ML-r2SCAN gives HfCoNi₄ (F4̄3m) a shear modulus G of 99 GPa.
ML-r2SCAN+rVV10 predicts that the (110) surface of Be₃HgTe₄ (P4̄3m) has a γ_surf of 0.45 J/m².
ML-r2SCAN with HSE06 band edges predicts that a PtIn₂/CdS (101̄0) stack (remark: this method failed a lab check) has a φ_Bn of 0.30 eV.
ML-r2SCAN+U and HSE06 gives Ni₆MoRh₆O₁₈ (Pnma) a static relative permittivity of 11.8.
ML-r2SCAN with hybrid band edges gives amorphous In2Ti2O7 on monolayer MoS2 (remark: a learned potential made the glass; this method failed a lab check) a conduction band offset (In₂Ti₂O₇ minus MoS₂) of 0.59 eV.
ML-r2SCAN with HSE06's shift gives amorphous Sn64Ga26B10 oxide (remark: a learned potential made the glass; this method failed a lab check) a predicted optical band gap (Tauc) of 2.54 eV.
ML-r2SCAN predicts that the (101̄4) surface of Ce₃ZrO₈ (R3̄m) has an ionization energy of 6.45 eV.
an ML model of a dielectric-dependent hybrid + spin-orbit coupling predicts that a PbSnO₃/Sr₀.₅Ca₀.₅TiO₃ heterostructure grown on SrTiO₃(001) (remark: this method failed a lab check) has a band offset VBM(PbSnO₃) − VBM(Sr₀.₅Ca₀.₅TiO₃) of 0.44 eV.